# Surrogate-model predictions for possibly hypothetical materials (not simulated directly)

amorphous La12.5Al11.7Si8.4Ta4O63.3 was studied in an ML model of a learned potential, where its density equals 4.76 g/cm³.
Within an ML model of a learned potential, amorphous As37Ge13Te40Se10 is found to have a density of 4.99 g/cm³.
amorphous Si76Y18Sr6 oxide was studied in an ML model of a learned potential, where its density equals 2.86 g/cm³.
a-Si$_{0.18}$Te$_{0.15}$S$_{0.67}$ was studied in an ML model of a learned potential, where its density equals 2.50 g/cm³.
a-Al$_{0.44}$La$_{0.27}$Si$_{0.21}$Ti$_{0.08}$O$_{1.645}$ was studied in an ML model of a learned potential, where its density equals 3.91 g/cm³.
amorphous Si53Mg33V9Al5 oxide was studied in an ML model of a learned potential, where its density equals 2.58 g/cm³.
a-Al$_{0.07}$Ge$_{0.14}$Se$_{0.79}$ was studied in an ML model of a learned potential, where its density equals 3.94 g/cm³.
Within an ML model of a learned potential, amorphous As51La32Y17 oxynitride with 21% N is found to have a density of 5.13 g/cm³.